Surrogate-model predictions

P63/mcm Ti5Si3(10-10) on R-3c Ni3C(01-12) | ML-predicted r²SCAN+rVV10 | work of separation 4.7 J m⁻²